2L-Nb3Se4 by ML-r2SCAN+rVV10 (remark: this method failed a lab check) => ideal work of separation 0.385 J m⁻²
Ba2ZnSnN (Im-3m) by ML-r2SCAN => G-modulus 23.2 GPa
amorphous As27Sb10S42Se21 by ML-HSE06 (remark: a learned potential made the glass) => estimated Eg excluding tail states 2.31 eV
La0.5Bi0.5Al0.25Sc0.75O3–AgTaO3 heterointerface, (001) orientation, at the in-plane lattice constant of SrTiO3 by an ML model of a dielectric-dependent hybrid + SOC (remark: this method failed a lab check) => conduction-band offset (AgTaO3 minus La0.5Bi0.5Al0.25Sc0.75O3) -0.64 eV
HfGa4C4 (P-3m1), Ga_i migration, path: the easiest by ML-r2SCAN on a learned potential's paths => migration energy ΔEm 0.98 eV
Ca16CuTi15O48 (P-1), at 300 kelvin by ML-r2SCAN => kL (no isotope scattering) 3.4 W/mK
RuGa2Al6 (P-62m) by ML-r2SCAN => G-modulus 44.8 GPa
MgBa3Te4 (P-43m), Ba self-interstitial (Ba_i) by ML-HSE06 (remark: further charges may be stable) => donor level (0/+) above Ev 2.52 eV
In0.625Al0.25Ga0.125P–Al0.5625In0.4375As heterointerface, (001) orientation, at the in-plane lattice constant of AlAs0.0625P0.9375 by ML-HSE06 + SOC (remark: this method failed a lab check) => valence-band offset (In0.625Al0.25Ga0.125P minus In0.4375Al0.5625As) -0.43 eV
K2MnO3 (C2/c) by ML-r2SCAN+U => me* 6.3 mₑ
HfSi23O48 (111) surface (C2/m) by ML-r2SCAN+rVV10 => ionization potential (IP) 7.05 eV
crystalline Ti3TaC4 on amorphous HfO2 by ML-r2SCAN (remark: a learned potential made the glass; this method failed a lab check) => effective metal work function 4.39 eV